Surrogate-model predictions

A complex of B on the Si site and a missing Si atom in α-quartz SiO2 was studied in estimated HSE06 (remark: shallow levels aren't counted), where its location of ε(+1/0) above the valence band edge equals 0.7 eV. The Nb_Y-V_Y complex in cubic Y2O3 was studied in ML-predicted HSE06 (remark: shallow levels aren't counted), where its thermodynamic -1/-2 level above the valence band equals 4.32 eV. A complex of phosphorus replacing an oxygen atom and a nickel interstitial in monoclinic ZrO2 was studied in surrogate HSE06 (remark: shallow levels aren't counted), where its transition level above valence band (+7/+6) equals 1.6 eV. Substitutional N on the Si sublattice paired with a Na_i interstitial in silicon was studied in surrogate HSE06 (remark: shallow levels aren't counted), where its +1/0 ionization level above the VBM equals 0.07 eV. Within surrogate HSE06, As on O's site next to interstitial Li in monoclinic HfO2 (remark: shallow levels aren't counted) is found to have a +4/+2 ionization level above the VBM of 1.93 eV. Se substituting for N next to Ti in place of one Si atom in β-Si3N4 was studied in ML-estimated HSE06 (remark: shallow levels aren't counted), where its 0/-1 thermodynamic level (from VBM) equals 4.46 eV. Interstitial Be beside a W atom occupying an In site in bixbyite In2O3 in Ia-3 was studied in ML-predicted HSE06 (remark: shallow levels aren't counted), where its E(+4/+3) − E_VBM equals 2.16 eV. Within ML-estimated HSE06, the nearest-neighbour pair of substitutional O on the Ge site and the C-on-Ge substitution in α-quartz GeO2 in P3121 (remark: shallow levels aren't counted) is found to have a transition level above valence band (+2/+1) of 1.03 eV. Ta on Hf's site next to Zn on Zr's site in Hf0.5Zr0.5O2 in hafnia's polar orthorhombic form, with Hf and Zr in alternate (001) planes was studied in estimated HSE06 (remark: shallow levels aren't counted), where its transition level for 0/-1 relative to the VBM equals 1.07 eV. One Ag atom in place of a host C atom paired with a vacancy left by a missing Si atom at nearest-neighbour distance in 4H-SiC was studied in estimated HSE06 (remark: shallow levels aren't counted), where its transition level for -1/-2 relative to the VBM equals 2.25 eV. Within surrogate HSE06, La on the Hf sublattice as a nearest neighbour of interstitial Mn in hafnon (HfSiO4) (remark: shallow levels aren't counted) is found to have a 0/-1 level relative to the VBM of 4.77 eV. Within ML-predicted HSE06, substitutional Zr on the Ga site paired with Ti on the Ga sublattice at nearest-neighbour distance in zinc-blende GaP in F-43m (remark: shallow levels aren't counted) is found to have a position of the +1/0 level above the VBM of 1.47 eV. Within surrogate HSE06, a complex of substitutional Be on the C sublattice and a K interstitial in cubic diamond (C) (remark: shallow levels aren't counted) is found to have a thermodynamic +1/0 level above the valence band of 0.87 eV. An extra Mn atom between lattice sites paired with the C-on-Al substitution at nearest-neighbour distance in alpha-Al2O3 in R-3c was studied in surrogate HSE06 (remark: shallow levels aren't counted), where its position of the +1/0 level above the VBM equals 4.21 eV.